Estimates for ideal, clean interfaces

ML-r2SCAN+rVV10 run on tetragonal AuBr (001) on top of monoclinic V₂O₅ (001) finished: ideal work of separation = 0.19 J/m2
ML-r2SCAN+rVV10 run on cubic Nb₃Pt (110) on top of orthorhombic Cu₂SnTe₃ (010) finished: ideal work of separation = 2.45 J/m2
ML-r2SCAN+rVV10 run on R3m Ga3PO7(11-20) on F-43m GaP(110) finished: ideal work of separation = 1.74 J/m2
ML-r2SCAN+rVV10 run on Cmce Ga(111) on Fddd TiGe2(111) finished: ideal work of separation = 1.58 J/m2
ML-r2SCAN+rVV10 run on tetragonal NbP (001) on top of tetragonal Ti₃Ge (110) finished: ideal work of separation = 3.81 J/m2
ML-r2SCAN+rVV10 run on P-4m2 Si3Ge(110) [diamond structure (100)] on Pnma MoO3(100) finished: ideal work of separation = 2.03 J/m2
ML-r2SCAN+rVV10 run on rhombohedral GeTe (112̄0) on top of rhombohedral BaGeF₆ (011̄2) finished: ideal work of separation = 0.27 J/m2
ML-r2SCAN+rVV10 run on cubic Nb₃Sn (100) on top of hexagonal ZnO (101̄0) (remark: this method failed a lab check: work of separation) finished: ideal work of separation = 2.44 J/m2
ML-r2SCAN+rVV10 run on Fm-3m Cs2ZrCl6(100) on Pnma Ca2Ge(001) finished: ideal work of separation = 0.45 J/m2
ML-r2SCAN+rVV10 run on orthorhombic InI (001) on top of rhombohedral KLaO₂ (0001) finished: ideal work of separation = 0.28 J/m2
ML-r2SCAN+rVV10 run on monoclinic Ag₂SiS₃ (001) on top of tetragonal BaHBr (001) finished: ideal work of separation = 0.46 J/m2
ML-r2SCAN+rVV10 run on Pm-3m LaPd3(111) on Pm-3m BaSnO3(110) (remark: this method failed a lab check: work of separation) finished: ideal work of separation = 1.69 J/m2
ML-r2SCAN+rVV10 run on I4/m Nb21S8(100) on P63/mmc WSe2(0001) (remark: this method failed a lab check: work of separation) finished: ideal work of separation = 0.91 J/m2
ML-r2SCAN+rVV10 run on hexagonal Hf₂S (0001) on top of cubic SrCl₂ (111) (remark: this method failed a lab check: work of separation) finished: ideal work of separation = 0.71 J/m2
ML-r2SCAN+rVV10 run on O-terminated PtCoO₂ (0001) covered by Sn (100) (remark: this method has passed no lab check, and failed one on pairs that react) finished: ideal work of separation = 2.47 J/m2
ML-r2SCAN+rVV10 run on cubic BaMoO₃ (110) on top of orthorhombic Bi₂O₂S (110) (remark: this method failed a lab check: work of separation) finished: ideal work of separation = 0.59 J/m2
ML-r2SCAN+rVV10 run on P-3m1 TiSe2(0001) on Pnma BaCO3(001) (remark: this method failed a lab check: work of separation) finished: ideal work of separation = 0.31 J/m2
ML-r2SCAN+rVV10 run on trigonal BaMg₂Sb₂ (0001) on top of tetragonal AgLaOS (102) finished: ideal work of separation = 1.04 J/m2
ML-r2SCAN+rVV10 run on orthorhombic AgCd₂GaS₄ (100) on top of hexagonal CdSe (101̄0) finished: ideal work of separation = 0.47 J/m2
ML-r2SCAN+rVV10 run on tetragonal PdHg (101) on top of hexagonal V₂AlC (0001) finished: ideal work of separation = 3.92 J/m2
ML-r2SCAN+rVV10 run on hexagonal TlInS₂ (0001) on top of orthorhombic BaTiO₃ (100) finished: ideal work of separation = 0.31 J/m2
ML-r2SCAN+rVV10 run on orthorhombic Cu₂GeTe₃ (101) on top of cubic Nb₃Te (111) finished: ideal work of separation = 3.09 J/m2
ML-r2SCAN+rVV10 run on tetragonal Pt₃Ge (211) on top of hexagonal Nb₃S₄ (101̄0) finished: ideal work of separation = 2.24 J/m2
ML-r2SCAN+rVV10 run on Pm-3m LaZn(110) on P-31m BaSb2O6(10-11) (remark: this method failed a lab check: work of separation) finished: ideal work of separation = 2.91 J/m2
ML-r2SCAN+rVV10 run on hexagonal ZrNi₃ (0001) on top of orthorhombic OsP₂ (010) (remark: this method failed a lab check: work of separation) finished: ideal work of separation = 3.43 J/m2
ML-r2SCAN+rVV10 run on W (100) [Im3̄m] on top of trigonal TiSe₂ (0001) finished: ideal work of separation = 2.45 J/m2
ML-r2SCAN+rVV10 run on tetragonal CdGeAs₂ (100) on top of tetragonal AgInSe₂ (103) finished: ideal work of separation = 0.79 J/m2
ML-r2SCAN+rVV10 run on cubic LiZn (111) on top of TiSi₂ (021) [Cmcm] finished: ideal work of separation = 1.83 J/m2
ML-r2SCAN+rVV10 run on P21/c ZrO2(110) on R-3m RbHoSe2(0001) finished: ideal work of separation = 0.28 J/m2
ML-r2SCAN+rVV10 run on Pm-3n V3Si(100) on P63/mcm Ta5N6(10-10) finished: ideal work of separation = 4.68 J/m2
ML-r2SCAN+rVV10 run on Pm-3m ZrRu(100) on P63/mmc Ru(0001) finished: ideal work of separation = 4.66 J/m2
ML-r2SCAN+rVV10 run on P4/mmm NbIr(110) on Fd-3m ZnAl2O4(100) (remark: this method failed a lab check: work of separation) finished: ideal work of separation = 3.46 J/m2